Estimates for ideal, clean interfaces

Compound, Theory, Remark, W_sep [J/m2]
P63/mmc Ta2GaC(0001) on I4/mcm Zr2Ni(211), surrogate r2SCAN+rVV10, -, 4.52
HfSi2(010) grown on ScAl3(100), surrogate r2SCAN+rVV10, -, 2.88
Al4C3(0001) grown on Ca4P2O(001), surrogate r2SCAN+rVV10, -, 0.77
TiSb2(112) grown on InSe(0001) [P6_3/mmc], surrogate r2SCAN+rVV10, this method failed a lab check: work of separation, 0.38
Mg(10-11) grown on CuAl(10-1), surrogate r2SCAN+rVV10, -, 1.88
R-3m Ge4As2Te7(0001) on Immm Rb2PtS2(011), surrogate r2SCAN+rVV10, -, 0.31
ScGe2(010) grown on Pd7Se4(010), surrogate r2SCAN+rVV10, -, 2.8
SrSiO3(10-1) grown on Ag2GeS3(100), surrogate r2SCAN+rVV10, -, 0.46